Surrogate-model predictions

crystal, method, remark, work of separation [J/m²]
interface between W (110) and lithium niobate-type LiTaO3 (11−20), surrogate r2SCAN+rVV10, this method failed a lab check: a work of adhesion's change between two substrates, 2.14
NbTe4 (100) covered by Ni3S2 (01-12), surrogate r2SCAN+rVV10, -, 1.28
Ni2B (101) covered by W5Si3 (100), surrogate r2SCAN+rVV10, -, 3.49
NbAu2 (10-11) covered by Ru2B3 (10-11), surrogate r2SCAN+rVV10, -, 3.72
P63/mmc CuS(0001) on P6/mmm NbB2(11-20), surrogate r2SCAN+rVV10, -, 2.4
CdGeAs2 (100) covered by PtSi (100), surrogate r2SCAN+rVV10, this method failed a lab check: work of separation, 1.85
F-43m ZnS(110) on F-43m TaRuSb(110), surrogate r2SCAN+rVV10, -, 1.36
Mg(0001) on LiCl(110) (rock salt structure), surrogate r2SCAN+rVV10, this method failed a lab check: a work of adhesion's change between two substrates, 0.3
LiPb (10-11) covered by YSb (100), surrogate r2SCAN+rVV10, -, 0.79
Pa-3 PdSb2(100) on P63/mmc CuS(0001), surrogate r2SCAN+rVV10, -, 0.97
Fm-3m Pt(111) on Cmcm ZrGe2(010), surrogate r2SCAN+rVV10, -, 4.14
ferroelectric orthorhombic HfO2 (100) covered by La2O2S (0001), surrogate r2SCAN+rVV10, -, 1.71
Im-3m Nb(100) on Pm-3m BaMoO3(100), surrogate r2SCAN+rVV10, -, 3.57
CuPd(110) on NaTaO3(120) (orthorhombic perovskite structure), surrogate r2SCAN+rVV10, this method failed a lab check: a work of adhesion's change between two substrates, 0.78
Pm-3m ThRh3(110) on F-43m AlAs(100), surrogate r2SCAN+rVV10, this method failed a lab check: work of separation, 3.46
Ca3SiO (100) covered by TmIn3 (100), surrogate r2SCAN+rVV10, this method failed a lab check: work of separation, 1.41